Surrogate-model predictions for real and hypothetical materials

We ran ML-r²SCAN with hybrid band edges on amorphous Tb2O3 on Ge7Sn (remark: a learned potential made the glass; this method failed a lab check; 4f levels left out) and found that its conduction band offset (Tb2O3 relative to Ge7Sn) is 2.8 eV.
When the amorphous Al0.5Ta0.5O1.71N0.19/InGaAs2 interface is calculated with ML-r²SCAN with hybrid band edges (remark: a learned potential made the glass; this method failed a lab check), the conduction band offset (Al0.5Ta0.5O1.71N0.19 relative to InGaAs2) is 2.3 eV.
We ran ML-r²SCAN with hybrid band edges on amorphous Hf0.8Sc0.2O1.9 on Si (remark: a learned potential made the glass; this method failed a lab check) and found that its conduction band offset (Hf0.8Sc0.2O1.9 relative to Si) is 1.5 eV.
When amorphous Sc0.9Y0.1O1.29N0.14 on GaN is calculated with ML-r²SCAN with hybrid band edges (remark: a learned potential made the glass; this method failed a lab check), the conduction band offset (Sc0.9Y0.1O1.29N0.14 relative to GaN) is 1.5 eV.
When the amorphous HfO1.22N0.52/InAs interface is calculated with ML-r²SCAN with hybrid band edges (remark: a learned potential made the glass; this method failed a lab check), the conduction band offset (Hf1O1.22N0.52 relative to InAs) is 2.7 eV.
We ran ML-r²SCAN with hybrid band edges on amorphous B0.6Hf0.4O1.7 on monolayer MoTe2 (remark: a learned potential made the glass; this method failed a lab check) and found that its conduction band offset (B0.6Hf0.4O1.7 relative to MoTe2) is 2.1 eV.
When the amorphous Zr0.6Si0.4O2/1L WSe2 interface is calculated with ML-r²SCAN with hybrid band edges (remark: a learned potential made the glass; this method failed a lab check), the conduction band offset (Zr0.6Si0.4O2 relative to WSe2) is 1.3 eV.
When the amorphous Zr0.9Sm0.1O1.95/4H-SiC interface is calculated with ML-r²SCAN with hybrid band edges (remark: a learned potential made the glass; this method failed a lab check; 4f levels left out), the conduction band offset (Zr0.9Sm0.1O1.95 relative to 4H-SiC) is 0.3 eV.
We ran ML-r²SCAN with hybrid band edges on the amorphous La0.6Te0.4O1.46N0.16/4H-SiC interface (remark: a learned potential made the glass; this method failed a lab check) and found that its conduction band offset (La0.6Te0.4O1.46N0.16 relative to 4H-SiC) is 0.0 eV.
When the amorphous Ti0.6Si0.4O2/Si interface is calculated with ML-r²SCAN with hybrid band edges (remark: a learned potential made the glass; this method failed a lab check), the conduction band offset (Ti0.6Si0.4O2 relative to Si) is 0.7 eV.
We ran ML-r²SCAN with hybrid band edges on the amorphous Mg0.6La0.4O1.03N0.11/GaN interface (remark: a learned potential made the glass; this method failed a lab check) and found that its conduction band offset (Mg0.6La0.4O1.03N0.11 relative to GaN) is 1.1 eV.
We ran ML-r²SCAN with hybrid band edges on the amorphous NbGaO4/4H-SiC interface (remark: a learned potential made the glass; this method failed a lab check) and found that its conduction band offset (NbGaO4 relative to 4H-SiC) is 0.0 eV.
When the amorphous Ti0.8Ni0.2O1.8/1L WS2 interface is calculated with ML-r²SCAN with hybrid band edges (remark: a learned potential made the glass; this method failed a lab check), the conduction band offset (Ti0.8Ni0.2O1.8 relative to WS2) is 0.2 eV.
When amorphous Mg0.7B0.3O1.15 on InGaP2 is calculated with ML-r²SCAN with hybrid band edges (remark: a learned potential made the glass; this method failed a lab check), the conduction band offset (Mg0.7B0.3O1.15 relative to InGaP2) is 2.3 eV.
When the amorphous Sm0.6Zr0.4O1.7/GaN interface is calculated with ML-r²SCAN with hybrid band edges (remark: a learned potential made the glass; this method failed a lab check; 4f levels left out), the conduction band offset (Sm0.6Zr0.4O1.7 relative to GaN) is 1.5 eV.
We ran ML-r²SCAN with hybrid band edges on the amorphous Ca0.6Hf0.4O1.4/GaN interface (remark: a learned potential made the glass; this method failed a lab check) and found that its conduction band offset (Ca0.6Hf0.4O1.4 relative to GaN) is 1.6 eV.